Surrogate-model predictions

the cesium dichloroiodide (11$\bar{2}$0)/indium germanate (111) interface was studied in ML-r2SCAN+rVV10, where its work of separation equals 0.37 J/m2.

Within ML-r2SCAN+rVV10, the titanium aluminum carbide 312 (0001)/sodium chloride (100) interface (remark: this method failed a lab check: work of separation) is found to have a work of separation of 0.59 J/m2.

the SrP(10$\bar{1}$0)/lithium selenide (110) interface was studied in ML-r2SCAN+rVV10, where its work of separation equals 0.87 J/m2.

the hexagonal molybdenum ditelluride (0001)/ruthenium diarsenide (010) interface was studied in ML-r2SCAN+rVV10, where its work of separation equals 0.45 J/m2.

the RbO(011)/AlGaN$_2$(100) [wurtzite (11-20)] interface was studied in ML-r2SCAN+rVV10, where its work of separation equals 0.5 J/m2.

the ruthenium dioxide (100)/YAg(110) interface was studied in ML-r2SCAN+rVV10, where its work of separation equals 3.7 J/m2.

Pnma TiSi(110) on Fm-3m SnF3(110) was studied in ML-r2SCAN+rVV10 (remark: this method failed a lab check: work of separation), where its work of separation equals 1.52 J/m2.

Within ML-r2SCAN+rVV10, R-3c CaCO3(10-14) on Pnma YScO3(110) is found to have a work of separation of 1.14 J/m2.

Within ML-r2SCAN+rVV10, P-3m1 Ta2C(01-11) on Pm-3m ZrIr3(100) is found to have a work of separation of 5.92 J/m2.

the zinc(0001)/gallium phosphide (100) interface was studied in ML-r2SCAN+rVV10 (remark: this method failed a lab check: work of separation), where its work of separation equals 1.14 J/m2.

the trinickel silicide (111)/lead fluorobromide (001) interface was studied in ML-r2SCAN+rVV10 (remark: this method failed a lab check: work of separation), where its work of separation equals 0.64 J/m2.

the BaAg$_5$(11$\bar{2}$1)/SrCaSi(001) interface was studied in ML-r2SCAN+rVV10 (remark: this method failed a lab check: work of separation), where its work of separation equals 1.31 J/m2.